Approximate values from a learned model for real and hypothetical materials (not first-principles results):

ML-r²SCAN run on stack with B oxide between amorphous SiO2 and amorphous HfO2 (remark: a learned potential made the glass; this method failed a lab check; the HfO2 is largely crystalline) finished: threshold voltage shift = -0.140 V
ML-r²SCAN run on amorphous SiO2/HfO2 interface modified by an oxide layer of 50 at.% Na and 50 at.% Ta on a cation basis (remark: a learned potential made the glass; this method failed a lab check; the HfO2 is largely crystalline) finished: threshold voltage shift = -0.982 V
ML-r²SCAN run on stack with Sm oxide between amorphous SiO2 and amorphous HfO2 at a coverage of 10.9×10¹⁴ cations/cm² (remark: a learned potential made the glass; this method failed a lab check; the HfO2 is largely crystalline) finished: threshold voltage shift = -0.492 V
ML-r²SCAN run on amorphous SiO2/HfO2 interface modified by an oxide layer of 75 at.% B and 25 at.% Te on a cation basis (remark: a learned potential made the glass; this method failed a lab check; the HfO2 is largely crystalline) finished: threshold voltage shift = -0.567 V
ML-r²SCAN run on amorphous SiO2/HfO2 with an oxide layer of 50% In and 50% Tm (remark: a learned potential made the glass; this method failed a lab check; the HfO2 is largely crystalline) finished: threshold voltage shift = -0.167 V
ML-r²SCAN run on amorphous SiO2/HfO2 interface modified by an oxide layer of 50 at.% P and 50 at.% Mg on a cation basis (remark: a learned potential made the glass; this method failed a lab check; the HfO2 is largely crystalline) finished: threshold voltage shift = -0.331 V
ML-r²SCAN run on (Sn,La)Ox-inserted amorphous SiO2/HfO2 at a cation dose of 10.9×10¹⁴ cm⁻² (50% Sn, 50% La) (remark: a learned potential made the glass; this method failed a lab check; the HfO2 is largely crystalline) finished: threshold voltage shift = -0.365 V
ML-r²SCAN run on (Gd,W)Ox-inserted amorphous SiO2/HfO2 at a cation dose of 10.9×10¹⁴ cm⁻² (50% Gd, 50% W) (remark: a learned potential made the glass; this method failed a lab check; the HfO2 is largely crystalline) finished: threshold voltage shift = -0.251 V
ML-r²SCAN run on amorphous SiO2/HfO2 interface modified by an oxide layer of 75 at.% Pm and 25 at.% Gd on a cation basis (remark: a learned potential made the glass; this method failed a lab check; the HfO2 is largely crystalline) finished: threshold voltage shift = -0.532 V
ML-r²SCAN run on amorphous SiO2/HfO2 with an oxide layer of 75% Sn and 25% B (remark: a learned potential made the glass; this method failed a lab check; the HfO2 is largely crystalline) finished: threshold voltage shift = -0.041 V
ML-r²SCAN run on amorphous SiO2/HfO2 interface modified by an oxide layer of 75 at.% Y and 25 at.% Ga on a cation basis (remark: a learned potential made the glass; this method failed a lab check; the HfO2 is largely crystalline) finished: threshold voltage shift = -0.295 V
ML-r²SCAN run on amorphous SiO2/HfO2 with an oxide layer of 75% Pr and 25% Lu (remark: a learned potential made the glass; this method failed a lab check; the HfO2 is largely crystalline) finished: threshold voltage shift = -0.523 V